Estimated by a model fitted to DFT

- Th (100) [Fm-3m] deposited on Au (100) [Fm-3m]: ML-r2SCAN+rVV10 work of separation 3.54 J/m²